Neither calculated nor measured, every value below is a machine-learned model's estimate of what the named method would find. Some random noise has been added.

The value we adopt for the estimated HSE E_bind (positive if bound) for neutral pair from neutral constituents of interstitial H next to interstitial Mn in HfO2 (Pca21) is 1.0 eV.
The short answer is that the estimated HSE pair dissociation energy (energy needed to split the neutral pair into isolated neutral defects) for Si substituting for Mo in the first coordination shell of a single Re atom replacing Te in 1L-MoTe₂ is 2.40 eV.
The estimated r²SCAN functional places the relaxed work of adhesion for Y₂O₃(110) covered first with B impurities at 6.3e14 cm⁻² and then with Cu(111) (remark: not checked against measurements) at 2.1 J/m^2.
The table lists the estimated HSE pair binding energy (neutral charge states, negative if unbound) for an added Ru atom on top of the layer as a nearest neighbour of an added Sc atom on top of the layer in 1L-MoTe₂ as about 0.77 eV.
Here the interfacial work of separation for an interface holding B at 12.2 atoms per nm² between Fe(110) and NiGe(011) (remark: this method has passed no lab check, and failed one on pairs that react) is given by estimated r2SCAN+rVV10 as 2.36 J/m^2.
[estimated r²SCAN] The work of separation (relaxed, with the impurity staying on whichever surface gives the lower energy) for MgO(110) covered first with an amount of H equivalent to 0.42 ML and then with Cr(110) (remark: not checked against measurements) is 1.61 J/m^2.
For a system consisting of a film of TiN(001) on MgO(110) with 6.7e14 atoms/cm² of Si at the interface (remark: not checked against measurements), the estimated r²SCAN relaxed work of separation (cost per unit area of detaching the film, with the impurity on the more favourable face) is 0.9 J/m^2.
Next is the Mo(110)/SrO-terminated SrTiO₃(001) boundary decorated with S at 0.56 monolayer coverage (remark: this method failed a lab check: a work of adhesion's change between two substrates), where estimated r2SCAN+rVV10 puts the relaxed separation work (lower of the values for leaving the impurity on the film or on the substrate) at 0.7 J/m^2.
Question: For AgMg(110) on CoSi₂(111) with 11.5 atoms/nm² of Cr where the two meet (remark: this method has passed no lab check, and failed one on pairs that react), what is the relaxed film-substrate work of separation in estimated r2SCAN+rVV10? Answer: 2.9 J/m^2.
In the case of a Zr substitutional on Si next to a La substitutional on Si (Zr_Si–La_Si) in zinc-blende SiGe (ordered alloy structure), the binding energy E_b (energy cost of separating the pair) for neutral defects from estimated HSE is 1.7 eV.
Estimated HSE predicts the E_bind for neutral pair from neutral constituents (positive = bound) for a vacancy of In next to Sn on In's site in zinc-blende InP (F-43m) to be about 1.2 eV.
In this work, the Eb (neutral pair from neutral constituents, positive means attraction) for a tin substitutional on tungsten paired with a barium substitutional on tungsten (Sn_W–Ba_W) in tungstenite (WS2) (P63/mmc) at the estimated HSE level is 1.18 eV.
